Estimates, from a fitted model

Columns: ML-estimated thermal conductivity [W/m·K]; ML-estimated modulus of elasticity [gigapascals]; ML-estimated bulk modulus [GPa]; ML-estimated volume per atom [Å³]
Y2HoNbO7, 0.99 202 144 13.15
I3Co, 1.08 21.3 14.0 33.9
iron germanide (FeGe3), 6.9 159 114 15.57
zinc beryllium selenide (Zn0.51Be0.49Se), 8.8 98 77 19.74
cubic manganese strontium fluoride (Mn0.87Sr0.13F2) (#225), 2.57 79 85 13.27
Sc0.78Yb0.22BO3, 7.7 192 160 10.55
Se3Ga4, 1.58 63 40.5 23.0
Na3Bi2Cl3F6, 0.84 44.3 39.1 17.67
gallium tin phosphide (Ga3SnP7), 3.55 107 63 20.1
lanthanum yttrium carbide (La0.8Y1.2C2.566), 6.1 130 99 16.62
MnSbSe3, 1.47 41.6 33.9 24.6
thulium cobalt antimonide (TmCoSb), 2.38 136 106 19.69
silver rhodium selenide (AgRhSe2), 1.25 60 79 19.78
KBSeO, 1.81 22.4 18.7 22.6
Cu2Sb2Yb, 15.8 73 74 21.0
KEr3O3F4, 2.13 135 99 14.17
cobalt silver telluride (CoAgTe2), 11.8 63 68 21.6
strontium bismuth fluoride (SrBi3F11), 0.74 70 60 14.28
NaGd(WO4)2, 2.93 99 107 12.81
MgSiN2Yb0.02O0.0282Cu0.0018, 18.5 269 182 10.74
Y2GeS5, 1.88 79 64 21.8
Cs2HgGe3Te8, 0.441 22.3 15.5 37.0
monoclinic KPr(MoO4)2 (#15), 2.59 72 70 14.68
Cs4AgI5Cl6, 0.356 13.3 11.5 38.2